Q: What does ML-r2SCAN+rVV10 with HSE06 band edges give for S on Se's site in W3S2Se4 (P21/c) (in the growth that favours it most) (remark: further charges may be stable)?
A: The defect formation energy at mid-gap is -0.03 eV.

Q: What does ML-r2SCAN+U and HSE06 give for monoclinic Sn15Os3O14 (Cm, no. 8)?
A: The high-frequency dielectric constant is 6.74.

Task: estimate the ML model of a dielectric-dependent hybrid + spin-orbit coupling result for the NaTaO3–K0.5Ag0.5TaO3 heterointerface on SrTiO3(001) (remark: this method failed a lab check).
Answer: VBO (NaTaO3 relative to K0.5Ag0.5TaO3) -0.60 eV

Q: What does ML-r2SCAN+U give for Pr2CoTiO6 (P21/c)?
A: The bulk modulus B is 173 GPa.

Q: What does ML-r2SCAN+rVV10 give for the triclinic SbAsO2F6 (01-1) surface (P-1, no. 2)?
A: The surface energy is 0.14 J/m2.

Task: estimate the ML model of a learned potential result for amorphous Se0.42Ge0.27Ga0.2Te0.11.
Answer: mass per unit volume 4.81 g/cm3

Q: What does ML-hybrid DFT (HSE06) give for orthorhombic Na3GaAs2 (Ibam, no. 72)?
A: The high-frequency dielectric constant is 7.35.

Task: estimate the ML-DFT (r2SCAN) result for Re on 6H-SiC(0001).
Answer: interface energy E_int 1.92 J/m2

Task: estimate the ML-DFT (r2SCAN) result for NbIr3 on Ge(001).
Answer: interface energy E_int 1.07 J/m2

Task: estimate the ML-r2SCAN with HSE06 band edges result for a F-for-O substitution in triclinic Ga3AlO6 (P-1, no. 2) (remark: further charges may be stable).
Answer: ε(0/+1) − Ev 4.60 eV

Task: estimate the ML model of a learned potential result for amorphous Si0.84Sc0.11La0.05Ox.
Answer: mass per unit volume 2.50 g/cm3

Task: estimate the ML-r2SCAN+U result for trigonal ScAl2MoO6 (P-3m1, no. 164).
Answer: electron band mass 2.73 m_0

Q: What does ML-DFT (r2SCAN) give for Cu5AgBe3Sc (Pcca)?
A: The estimated E_gap is 0.00 eV.

Task: estimate the ML-r2SCAN with HSE06's shift result for amorphous As27Se37Te36 (remark: a learned potential made the glass; this method failed a lab check).
Answer: estimated Tauc optical gap 0.94 eV

Q: What does ML-DFT (r2SCAN) give for amorphous tantalum silicon oxynitride (Ta0.55Si0.45O1.626N0.432) (remark: a learned potential made the glass)?
A: The ΔE_form is -2.45 eV per atom.

Task: estimate the ML-r2SCAN+rVV10 result for amorphous La23Ge21Sb13Se43 (remark: a learned potential made the glass).
Answer: density (d) 5.60 g/cm3

Q: What does ML-DFT (r2SCAN) give for a crystalline NbPd/HfO2 stack, with 7 interfacial O atoms per nm² (remark: a learned potential made the glass)?
A: The work per unit area to separate the interface without relaxation is 3.21 J/m2.

Q: What does ML-DFT (r2SCAN) give for a Ba3Rh/ZrO2 stack (remark: a learned potential made the glass)?
A: The work per unit area to separate the interface without relaxation is 2.61 J/m2.

Task: estimate the ML model of the study of adsorption in HSE06+D4 (starting from r2SCAN's structures) result for the (10-14) surface of Si4Ge3N (R-3m).
Answer: N adsorption energy (HSE06+D4) -0.49 eV

Task: estimate the ML-r2SCAN with HSE06 band edges result for Br on P's site in In3GaP4 (P-43m) (remark: further charges may be stable).
Answer: ε(0/+1) − Ev 1.44 eV

Q: What does ML-hybrid DFT (HSE06) give for orthorhombic K2Ni3Te4 (Fddd, no. 70)?
A: The enthalpy of formation is -0.59 eV per atom.

Task: estimate the ML-r2SCAN+rVV10 result for tetragonal Ra2InSb2F (P-4m2, no. 115).
Answer: mh* 0.53 m_0

Task: estimate the ML-r2SCAN+rVV10 result for trigonal Al5Bi3P2Se9S6 (P31, no. 144).
Answer: modulus of elasticity in shear 14.7 GPa

Q: What does ML-r2SCAN+rVV10 give for CrFTe6 (C2/m) (remark: without LO-TO splitting)?
A: The highest Γ-point phonon frequency is 291 cm⁻¹.

Q: What does ML-HSE06 + spin-orbit coupling give for the Zn0.5Cd0.5Se–Al0.0625Ga0.9375As0.75P0.25 heterointerface on InP(001) (remark: this method failed a lab check)?
A: The CBO (Al0.0625Ga0.9375As0.75P0.25 relative to Zn0.5Cd0.5Se) is 0.17 eV.

Task: estimate the ML-DFT (r2SCAN) result for triclinic La4Ti18Cu6AgS29 (P-1, no. 2).
Answer: modulus of elasticity in shear 51 GPa

Q: What does ML-DFT (r2SCAN) give for rhombohedral Sr4MoO6 (R-3c, no. 167)?
A: The bulk modulus B is 101 GPa.

Task: estimate the ML-DFT (r2SCAN) result for amorphous Sb0.54Te0.25Se0.21 (remark: a learned potential made the glass).
Answer: εs 41.8

Task: estimate the ML-r2SCAN+rVV10 with HSE06 band edges result for tetragonal YSi2(001)/Sr4P2O(001), lattice match 3 (remark: this method failed a lab check).
Answer: Schottky barrier to the conduction band 0.80 eV

Task: estimate the ML-revTPSS result for monoclinic SrBiAuTiO6 (P21, no. 4).
Answer: estimated E_gap 1.46 eV

Task: estimate the ML-r2SCAN+rVV10 result for a BaH2(001)/CaCl2(010) junction (remark: this method failed a lab check).
Answer: interface separation energy 0.65 J/m2

Q: What does ML-DFT (r2SCAN) give for monoclinic Ca2ScTaO6 (P21/m, no. 11)?
A: The total (electronic + ionic) dielectric constant is 40.5.